Surrogate-model predictions

Within estimated HSE06, the B_Ga substitutional defect as a nearest neighbour of the Cu_i defect in wurtzite GaN (P63mc) is found to have a complex binding energy for total charge +1 of 0.83 eV.